Every entry in this file is a machine-learned estimate of what the listed functional would return, not a calculated or measured result. Some random noise has been added.

Within surrogate r2SCAN, the interface segregation energy (referenced to the dopant inside the semiconductor, negative if the best interface site attracts it) for the NiGe/Si(001) heterointerface hosting interstitial Ru (remark: an idealized interface) comes to -2.1 eV.
Property: dopant segregation energy; system: an interstitial Pd atom sitting between the TaB2 film and the Si(110) surface (remark: an idealized interface); surrogate r2SCAN value: about -2.2 eV.
Here the segregation energy (negative when the best interface site is more stable than a site inside the semiconductor) for the Hf_i defect at the interface of Si(111) with an overlayer of Rh (remark: an idealized interface) is given by surrogate r2SCAN as -3.18 eV.
For a system consisting of an interstitial Ta atom at the plane of contact between Zr3Ga2 and Si(001) (remark: an idealized interface), the surrogate r2SCAN interface segregation energy (lowest-energy interface site minus semiconductor bulk site) is -1.7 eV.
The best-site segregation energy (interface minus semiconductor interior) that surrogate r2SCAN assigns to an interstitial Co atom at the boundary between SiGe(110) and a film of Ga (remark: an idealized interface) is -2.87 eV.
The surrogate r2SCAN result for the solute segregation energy (energy with the dopant at its preferred interface site less that with it in the semiconductor) of the CaSi/Si(110) heterointerface hosting a substitutional P atom (remark: an idealized interface) is -1.3 eV.
Surrogate r2SCAN puts the segregation energy per atom (most stable interface position minus a position inside the semiconductor) for a substitutional Se atom at the amorphous HfSiO4/Si(001) interface (remark: an idealized interface; a learned potential made the glass) at -1.7 eV.
With surrogate r2SCAN, the dopant segregation energy for an interstitial Al atom at the interface between LaPt5 (relaxed from COD 1523073) and Ge(111) (remark: an idealized interface) is -3.0 eV.
For reference, the surrogate r2SCAN bulk-to-interface segregation energy for interstitial N at the interface between Ni3Ge and Ge(001) (remark: an idealized interface) is -1.8 eV.
With surrogate r2SCAN, the interfacial dopant segregation energy for Ga on a host lattice site at the amorphous La0.9Ga0.1O1.5/SiGe(001) interface (remark: an idealized interface; a learned potential made the glass) is about 0.3 eV.
The surrogate r2SCAN result for the dopant segregation energy of the Re2P/Si(001) heterointerface hosting O at an interstitial site (remark: an idealized interface) is -1.30 eV.
Note on an extra Pd atom between lattice sites sitting between the Er3Si5 (AlB2 type with ordered vacancies) film and the Ge(001) surface (remark: an idealized interface): best-site segregation energy (interface minus semiconductor interior) with surrogate r2SCAN is about -2.3 eV.
What does surrogate r2SCAN give for the segregation energy (dopant energy at the best interface site minus that inside the semiconductor) of an interstitial Cu atom at the K/Si(111) interface (remark: an idealized interface)? -0.6 eV.
Property: dopant segregation energy (best interface site relative to the semiconductor interior, negative if the interface is preferred); system: Ni5Ga3 on Si(111) with substitutional B at the interface (remark: an idealized interface); surrogate r2SCAN value: 0.0 eV.
The entry for the Fe interstitial at the junction of Ti2Pd and Ge(110) (remark: an idealized interface) records the surrogate r2SCAN segregation energy (best interface site versus semiconductor bulk, negative values favour pile-up) as -4.1 eV.
The table lists the surrogate r2SCAN segregation energy per dopant atom for one Pd atom in an interstitial position at the plane of contact between Cd (hcp) and Si(110) (remark: an idealized interface) as -1.8 eV.
Within the surrogate r2SCAN approximation, the interfacial segregation energy for ScPt3 on Ge(001) with the Bi-on-Ge substitution at the interface (remark: an idealized interface) takes the value -0.8 eV.
The surrogate r2SCAN energy of segregation (dopant at the optimal interface site minus dopant in the semiconductor) for a substitutional Ga atom at the buried interface of Sb-covered Ge(001) (remark: an idealized interface) is about -0.52 eV.
